# ML estimates

When Mn as a dilute alloying solute in alpha-chromium metal is calculated with ML-r2SCAN, the dissolution energy from the elemental solute is 0.26 eV. When amorphous Ti54Si28La12Zr6 oxide is calculated with ML-r²SCAN+rVV10 (remark: a learned potential made the glass), the formation energy is -3.29 eV/atom. When SrFe2Sn9 (P4/mmm, no. 123) is calculated with ML-r2SCAN, the plasma frequency ωp is 2.72 eV. When SrCa3Sn4O12 (Pm, no. 6) is calculated with ML-r2SCAN, the hole effective mass is 3.3 m0.